Estimates, from a fitted model

Columns: ML-estimated thermal conductivity λ [W/(cm K)]; ML-estimated Young modulus [GPa]; ML-estimated nanoindentation hardness [GPa]
PrCr4Sb12 0.0224, 104, 3.5
C6S17 0.0367, 19.5, 1.3
Eu2Y2Yb2Si6O21 0.0414, 169, 10
Cs4SnSe4 0.00501, 16.0, 0.9
Ca3H14Se3N2O16 0.0113, 42.2, 1.5
Ca4.04Nd0.96P3O12F 0.0170, 119, 5.6
NaTaSe2 0.0355, 104, 3.1
BeSiAs2 [I-42d] 0.59, 142, 10